ML estimates for possibly hypothetical materials:

We ran ML-r²SCAN with spin–orbit coupling on Ba<sub>2</sub>Ti<sub>2</sub>Si<sub>3</sub>O<sub>12</sub> (P2<sub>1</sub>3) and found that its r2SCAN gap with the coupling is 3.51 eV.

We ran ML-r²SCAN with spin–orbit coupling on RbLi7Pb2O7 (P21/c) and found that its r2SCAN gap with the coupling is 1.91 eV.

When C<sub>14</sub>H<sub>18</sub>F<sub>6</sub>Ho<sub>2</sub>O<sub>2</sub> (R3) is calculated with ML-r²SCAN with spin–orbit coupling (remark: 4f levels left out), the r2SCAN gap with the coupling is 4.11 eV.

When Ag<sub>4</sub>H<sub>36</sub>C<sub>13</sub>Se<sub>2</sub> (P-1) is calculated with ML-r²SCAN with spin–orbit coupling, the r2SCAN gap with the coupling is 3.00 eV.

We ran ML-r²SCAN with spin–orbit coupling on Tl<sub>2</sub>BeI<sub>4</sub> (thallium beryllium iodide) (P2<sub>1</sub>) and found that its r2SCAN gap with the coupling is 2.81 eV.

We ran ML-r²SCAN with spin–orbit coupling on InF<sub>3</sub> (indium fluoride) (R-3c) and found that its r2SCAN gap with the coupling is 5.05 eV.

When Ag8Sb5Bi3S16 (P1) is calculated with ML-r²SCAN with spin–orbit coupling, the r2SCAN gap with the coupling is 1.00 eV.

When Y<sub>2</sub>Mg<sub>2</sub>BeTe<sub>6</sub> (yttrium magnesium beryllium telluride) (P-31c) is calculated with ML-r²SCAN with spin–orbit coupling, the r2SCAN gap with the coupling is 1.02 eV.

We ran ML-r²SCAN with spin–orbit coupling on Sr<sub>2</sub>B<sub>2</sub>O<sub>5</sub> (P-1) and found that its r2SCAN gap with the coupling is 4.85 eV.

We ran ML-r²SCAN with spin–orbit coupling on Tl<sub>2</sub>Ge<sub>2</sub>S<sub>5</sub> (C2/c) and found that its r2SCAN gap with the coupling is 2.26 eV.

We ran ML-r²SCAN with spin–orbit coupling on CdVAsO6 (P312) and found that its r2SCAN gap with the coupling is 1.68 eV.

When Li<sub>4</sub>Sr<sub>3</sub>As<sub>4</sub> (lithium strontium arsenide) (Immm) is calculated with ML-r²SCAN with spin–orbit coupling, the r2SCAN gap with the coupling is 0.18 eV.

When Sr<sub>2</sub>HOAt (C2/m) is calculated with ML-r²SCAN with spin–orbit coupling, the r2SCAN gap with the coupling is 3.37 eV.

We ran ML-r²SCAN with spin–orbit coupling on Mg<sub>4</sub>Te<sub>3</sub>S (P2/c) and found that its r2SCAN gap with the coupling is 1.59 eV.

When Sr(XeF<sub>2</sub>)<sub>3</sub>(PF<sub>6</sub>)<sub>2</sub> (C2/m) is calculated with ML-r²SCAN with spin–orbit coupling, the r2SCAN gap with the coupling is 3.55 eV.

We ran ML-r²SCAN with spin–orbit coupling on Cs3LaAc2S6 (C2/m) and found that its r2SCAN gap with the coupling is 2.90 eV.

When scheelite-type NaBiMo<sub>2</sub>O<sub>8</sub> (I-4) is calculated with ML-r²SCAN with spin–orbit coupling, the r2SCAN gap with the coupling is 2.69 eV.

We ran ML-r²SCAN with spin–orbit coupling on ZrBr4 (P2/c) and found that its r2SCAN gap with the coupling is 2.97 eV.

We ran ML-r²SCAN with spin–orbit coupling on RbUS3Br (P21/m) and found that its r2SCAN gap with the coupling is 0.61 eV.

When Ra<sub>2</sub>Ga<sub>2</sub>Mo<sub>2</sub>O<sub>11</sub> (radium gallium molybdenum oxide) (P1) is calculated with ML-r²SCAN with spin–orbit coupling, the r2SCAN gap with the coupling is 3.62 eV.

We ran ML-r²SCAN with spin–orbit coupling on C<sub>30</sub>H<sub>28</sub>Sb<sub>2</sub>O<sub>14</sub>Zn<sub>3</sub> (P-1) and found that its r2SCAN gap with the coupling is 3.27 eV.

When Sr3BiV3O12 (C2/m) is calculated with ML-r²SCAN with spin–orbit coupling, the r2SCAN gap with the coupling is 3.10 eV.

We ran ML-r²SCAN with spin–orbit coupling on Al<sub>2</sub>CO (Pna2<sub>1</sub>) and found that its r2SCAN gap with the coupling is 3.24 eV.

We ran ML-r²SCAN with spin–orbit coupling on CsK<sub>3</sub>Li<sub>2</sub>P<sub>2</sub> (cesium potassium lithium phosphide) (P3m1) and found that its r2SCAN gap with the coupling is 1.06 eV.

We ran ML-r²SCAN with spin–orbit coupling on C<sub>19</sub>H<sub>18</sub>Ni<sub>2</sub> (P-1) and found that its r2SCAN gap with the coupling is 1.33 eV.

When B2 RbH is calculated with ML-r²SCAN with spin–orbit coupling, the r2SCAN gap with the coupling is 3.44 eV.

When Ca2Zr2MoO8 (P42/mbc) is calculated with ML-r²SCAN with spin–orbit coupling, the r2SCAN gap with the coupling is 0.67 eV.

When SrLa(OH)<sub>2</sub>Br<sub>2</sub> (P3m1) is calculated with ML-r²SCAN with spin–orbit coupling, the r2SCAN gap with the coupling is 4.07 eV.

We ran ML-r²SCAN with spin–orbit coupling on Pb<sub>2</sub>K<sub>2</sub>S<sub>5</sub> (lead potassium sulfide) (P4<sub>1</sub>2<sub>1</sub>2) and found that its r2SCAN gap with the coupling is 1.09 eV.

When CsUO<sub>2</sub>(NO<sub>3</sub>)<sub>3</sub> (R-3c) is calculated with ML-r²SCAN with spin–orbit coupling, the r2SCAN gap with the coupling is 2.82 eV.

We ran ML-r²SCAN with spin–orbit coupling on CsAsP2S7 (C2) and found that its r2SCAN gap with the coupling is 2.28 eV.

When Bi<sub>2</sub>Se<sub>2</sub>BrF (P3m1) is calculated with ML-r²SCAN with spin–orbit coupling, the r2SCAN gap with the coupling is 0.72 eV.